Approximate values from a learned model for known or invented materials.

[ML-r2SCAN] orthorhombic Cr6Ga5Al in Pmmm, No. 47: interband ε2 (2 eV) = 20.7
[ML-HSE06] CaTlCd3Te2Cl5 in Immm: predicted least direct gap with spin-orbit coupling = 2.37 eV
[ML-r²SCAN shifted to the HSE06 gap] YScAl2C2O2 in R-3m: birefringence at long wavelengths = 0.247
[ML-r²SCAN+rVV10] O18H20N2 in P21/c: volume = 8.33 Å³/atom
[ML-PBEsol+U] monoclinic ZnRuTeO6 in C2/c, No. 15: strongest infrared line's intensity = 1787 km/mol
[ML-HSE06] rhombohedral SrB2S4 in R-3c, No. 167, (10-14) surface, from the bulk band edges: electron affinity = 3.11 eV
[ML-r2SCAN] hexagonal GaRhGe in P-6m2, No. 187: reflectance (dip in reflectance) = 43.2 %
[ML-r²SCAN+U] double perovskite Ca2FeTaO6: highest phonon frequency = 799 cm-1